Surrogate-model predictions

Crystal & Theory & Remark & Work of separation [J/m²] \\
\hline
RuAl(110) in contact with CaSnO$_{3}$(001) (orthorhombic perovskite type) & surrogate r2SCAN+rVV10 & this method failed a lab check: a work of adhesion's change between two substrates & 2.22 \\
film of hexagonal Hf(0001) on tetragonal Zr$_{2}$Ni(101) & surrogate r2SCAN+rVV10 & - & 3.41 \\
Ce(001) in contact with Ti-terminated PbTiO$_{3}$(100) (tetragonal perovskite type) & surrogate r2SCAN+rVV10 & this method failed a lab check: a work of adhesion's change between two substrates & 2.55 \\
film of hexagonal LaBr$_{3}$(11$\bar{2}$0) on chalcopyrite CuBS$_{2}$(110) & surrogate r2SCAN+rVV10 & - & 0.22 \\
CuAu(101) in contact with GaN(11$\bar{2}$0) (wurtzite type) & surrogate r2SCAN+rVV10 & this method failed its lab check & 1.42 \\
film of orthorhombic BaZnF$_{4}$(010) on orthorhombic LaScO$_{3}$(100) & surrogate r2SCAN+rVV10 & - & 1.03 \\
C2/m NiPS3(001) on P63/mmc MgMoN2(0001) & surrogate r2SCAN+rVV10 & - & 1.21 \\
P63mc GaN(10-10) on Pnma CaTiO3(010) & surrogate r2SCAN+rVV10 & - & 1.49 \\